Estimated by a model fitted to DFT

Q: What does estimated hybrid DFT (HSE06) give for Lu on Hf's site next to N on O's site in monoclinic HfO2 (space group P21/c) (remark: shallow levels aren't counted)?
A: The (+/2-) defect level above the top of the valence band is 2.08 eV.